Output of a DFT surrogate (not simulated directly).

Cu$_7$Al$_{14}$La$_{21}$Sr$_4$Ba$_5$ (No. 123) | ML-DFT-r2SCAN | CIELAB lightness L* 80
SrLa$_2$Zn$_4$Ga$_5$Si$_2$Pt$_4$ (No. 10) | ML-DFT-r2SCAN | CIELAB lightness L* 78
Sn$_2$Ga$_3$AuSc$_3$ (No. 189) | ML-DFT-r2SCAN | CIELAB lightness L* 79
Ag$_6$S$_2$Th (No. 12) | ML-DFT-r2SCAN | CIELAB lightness L* 71
Ni$_2$InMn (No. 194) | ML-DFT-r2SCAN | CIELAB lightness L* 76
Sn$_2$Fe$_4$Y$_3$Si$_2$ (No. 71) | ML-DFT-r2SCAN | CIELAB lightness L* 73
AlZn$_7$Ca$_2$ (No. 115) | ML-DFT-r2SCAN | CIELAB lightness L* 86
V10Ge3Si3 (Cm) | ML-DFT-r2SCAN | CIELAB lightness L* 78
AgPd4O8 (F-43m) | ML-DFT-r2SCAN | CIELAB lightness L* 65
Zn$_3$NiSr (No. 63) | ML-DFT-r2SCAN | CIELAB lightness L* 83
ordered CaIn$_{1.5}$Ga$_{0.5}$ (No. 8) | ML-DFT-r2SCAN | CIELAB lightness L* 83
AuIn$_3$Zn$_4$Ba$_2$ (No. 115) | ML-DFT-r2SCAN | CIELAB lightness L* 81